Output of a DFT surrogate for real and hypothetical materials (not calculations).

According to ML-DFT-HSE06, a (0001)-oriented rhombohedral Cs2Pa3NpO12 surface in R-3m (from the bulk band edges) has an electron affinity of 3.23 eV.
At the ML-DFT-r2SCAN level, a (100)-oriented orthorhombic YBS2Se surface in Cmc21 (from the bulk band edges) shows an electron affinity of 3.90 eV.
At the ML-DFT-r2SCAN level, a (100)-oriented orthorhombic ScGaO3 surface in Pna21 (from the bulk band edges) shows an electron affinity of 2.65 eV.
According to ML-DFT-r2SCAN, a (100)-oriented orthorhombic Ca3Ni2O7 surface in Cmc21 (from the bulk band edges) has an electron affinity of 3.88 eV.